According to ML-DFT-r2SCAN, the largely disordered Mg3Nb–a-HfSiO4 interface, with 4.5 O/nm² at the interface (remark: a learned potential made the glass; this method failed a lab check) has an EWF of 3.67 eV.
At the ML-DFT-r2SCAN level, the largely disordered Pb3Ti–a-HfO2 interface, with 2 O/nm² at the interface (remark: a learned potential made the glass; this method failed a lab check) shows an EWF of 3.98 eV.
According to ML-DFT-r2SCAN, the crystalline Hf3WN4–a-Al2O3 interface (remark: a learned potential made the glass; this method failed a lab check) has an EWF of 4.87 eV.
At the ML-DFT-r2SCAN level, HfCa on amorphous Al2O3 (remark: a learned potential made the glass; this method failed a lab check) shows an EWF of 3.28 eV.
At the ML-DFT-r2SCAN level, crystalline Nb3CrN4 on amorphous HfO2 with 2 O/nm² between them (remark: a learned potential made the glass; this method failed a lab check) shows an EWF of 4.37 eV.
According to ML-DFT-r2SCAN, the crystalline Sc–a-ZrO2 interface (remark: a learned potential made the glass; this method failed a lab check) has an EWF of 3.49 eV.
According to ML-DFT-r2SCAN, the Re–a-HfSiO4 interface (remark: a learned potential made the glass; this method failed a lab check) has an EWF of 4.44 eV.
According to ML-DFT-r2SCAN, the crystalline Zr3NbC4–a-HfO2 interface, with 7 O/nm² at the interface (remark: a learned potential made the glass; this method failed a lab check) has an EWF of 3.75 eV.
According to ML-DFT-r2SCAN, MoMn on amorphous HfO2 (remark: a learned potential made the glass; this method failed a lab check) has an EWF of 3.91 eV.
According to ML-DFT-r2SCAN, MgIn on amorphous Al2O3 (remark: a learned potential made the glass; this method failed a lab check) has an EWF of 3.47 eV.
At the ML-DFT-r2SCAN level, TaTc on amorphous SiO2 (remark: a learned potential made the glass; this method failed a lab check) shows an EWF of 4.06 eV.
According to ML-DFT-r2SCAN, the crystalline WZrC2–a-HfO2 interface (remark: a learned potential made the glass; this method failed a lab check) has an EWF of 4.00 eV.
According to ML-DFT-r2SCAN, the Mg3As–a-Al2O3 interface (remark: a learned potential made the glass; this method failed a lab check) has an EWF of 3.29 eV.
At the ML-DFT-r2SCAN level, the crystalline Lu–a-Al2O3 interface (remark: a learned potential made the glass; this method failed a lab check) shows an EWF of 3.32 eV.
At the ML-DFT-r2SCAN level, In3Cu on amorphous HfO2 with 2 O/nm² between them (remark: a learned potential made the glass; this method failed a lab check) shows an EWF of 4.54 eV.
According to ML-DFT-r2SCAN, the crystalline Ti3ZrC4–a-ZrO2 interface (remark: a learned potential made the glass; this method failed a lab check) has an EWF of 4.57 eV.
According to ML-DFT-r2SCAN, the largely disordered WPt–a-ZrO2 interface, with 4.5 O/nm² at the interface (remark: a learned potential made the glass; this method failed a lab check) has an EWF of 4.74 eV.
According to ML-DFT-r2SCAN, the crystalline ReTaC2–a-HfO2 interface (remark: a learned potential made the glass; this method failed a lab check) has an EWF of 4.11 eV.
According to ML-DFT-r2SCAN, the crystalline TaZrN2–a-HfO2 interface (remark: a learned potential made the glass; this method failed a lab check) has an EWF of 4.29 eV.
At the ML-DFT-r2SCAN level, the RuY–a-ZrO2 interface (remark: a learned potential made the glass; this method failed a lab check) shows an EWF of 3.57 eV.
At the ML-DFT-r2SCAN level, largely disordered IrSc on amorphous ZrO2 (remark: a learned potential made the glass; this method failed a lab check) shows an EWF of 3.65 eV.
According to ML-DFT-r2SCAN, crystalline ScN on amorphous ZrO2 (remark: a learned potential made the glass; this method failed a lab check) has an EWF of 3.97 eV.
According to ML-DFT-r2SCAN, the crystalline NbSc–a-ZrO2 interface (remark: a learned potential made the glass; this method failed a lab check) has an EWF of 3.53 eV.
At the ML-DFT-r2SCAN level, the Ir3Mg–a-Al2O3 interface, with 7 O/nm² at the interface (remark: a learned potential made the glass; this method failed a lab check) shows an EWF of 4.83 eV.
At the ML-DFT-r2SCAN level, the crystalline Os3Nb–a-SiO2 interface (remark: a learned potential made the glass; this method failed a lab check) shows an EWF of 4.55 eV.
According to ML-DFT-r2SCAN, the GaTa–a-Al2O3 interface (remark: a learned potential made the glass; this method failed a lab check) has an EWF of 4.14 eV.
At the ML-DFT-r2SCAN level, Tc3Y on amorphous ZrO2 with 2 O/nm² between them (remark: a learned potential made the glass; this method failed a lab check) shows an EWF of 3.68 eV.
According to ML-DFT-r2SCAN, the crystalline TiWN2–a-HfSiO4 interface, with 2 O/nm² at the interface (remark: a learned potential made the glass; this method failed a lab check) has an EWF of 4.63 eV.
According to ML-DFT-r2SCAN, the crystalline Ru3Zr–a-Al2O3 interface, with 2 O/nm² at the interface (remark: a learned potential made the glass; this method failed a lab check) has an EWF of 4.33 eV.
According to ML-DFT-r2SCAN, the Cd3Rh–a-SiO2 interface (remark: a learned potential made the glass; this method failed a lab check) has an EWF of 3.75 eV.
According to ML-DFT-r2SCAN, the SbW–a-Al2O3 interface (remark: a learned potential made the glass; this method failed a lab check) has an EWF of 4.61 eV.
According to ML-DFT-r2SCAN, the CdTc–a-Al2O3 interface (remark: a learned potential made the glass; this method failed a lab check) has an EWF of 3.88 eV.